Within ML-r2SCAN+rVV10, the C12H16BN6NaS3 (111) surface [P-1] (from the bulk band edges) is found to have an E_vac − E_VBM of 5.7 eV.

amorphous Te51Si27Zr19Ge3 oxide was studied in ML-r2SCAN+rVV10 (remark: a learned potential made the glass), where its formation energy equals -2.1 eV/atom.